Machine-learning estimates, not calculations

When titanium(0001) on a diiron boride (001) substrate is calculated with surrogate r2SCAN+rVV10, the work of separation (WoS) is 5.5 J m⁻².
We ran surrogate r2SCAN+rVV10 on BaNbO₃(100) on a niobium phosphide (101) substrate and found that its work of separation (WoS) is 2.1 J m⁻².